Estimated by a model fitted to DFT

nickel arsenide (10-10)/Ba3P2O8 (0001) stack by ML-r2SCAN+rVV10 (remark: this method failed a lab check: work of separation) => work of separation 0.4 J/m²
titanium (0001)/zinc tungstate (010) stack by ML-r2SCAN+rVV10 (remark: this method failed a lab check: work of separation) => work of separation 3.3 J/m²
Nb3Al2C (100)/Rb2PtS2 (001) stack by ML-r2SCAN+rVV10 (remark: this method failed a lab check: work of separation) => work of separation 1.3 J/m²
I4/mmm Sr3Ti2O7(001) on Pm-3m K3OI(100) by ML-r2SCAN+rVV10 => work of separation 0.9 J/m²
Fm-3m NaF(100) on Pm-3m KMgF3(100) by ML-r2SCAN+rVV10 => work of separation 0.5 J/m²
Pnma GdAlO3(001) on P2/c Lu2WO6(001) by ML-r2SCAN+rVV10 => work of separation 2.7 J/m²
V3B2 (100)/tungsten carbide (11-20) stack by ML-r2SCAN+rVV10 => work of separation 5 J/m²
Mo5Ge3 (100)/tantalum carbide (100) stack by ML-r2SCAN+rVV10 => work of separation 1.9 J/m²
Pmc21 AlInN2(100) [wurtzite (11-20)] on Pm-3m KMgF3(100) by ML-r2SCAN+rVV10 => work of separation 1.4 J/m²
I4/mmm TiAl3(112) on 4H SiC(11-20) by ML-r2SCAN+rVV10 (remark: this method failed a lab check: work of separation) => work of separation 3 J/m²
niobium (111)/strontium fluoride (111) stack by ML-r2SCAN+rVV10 (remark: this method failed a lab check: work of separation) => work of separation 0.9 J/m²
Pa-3 PdAs2(100) on P63cm YInO3(10-10) by ML-r2SCAN+rVV10 (remark: this method failed a lab check: work of separation) => work of separation 1 J/m²
P63/mmc Hf(10-11) on Cmc21 K2Se3(110) by ML-r2SCAN+rVV10 (remark: this method failed a lab check: work of separation) => work of separation 2.5 J/m²
ruthenium (0001)/silver (100) stack by ML-r2SCAN+rVV10 => work of separation 3 J/m²
tin selenide (100) [Pnma]/Cs2HgO2 (101) stack by ML-r2SCAN+rVV10 => work of separation 0.2 J/m²
titanium monoxide (20-1)/YGa2 (0001) stack by ML-r2SCAN+rVV10 => work of separation 2 J/m²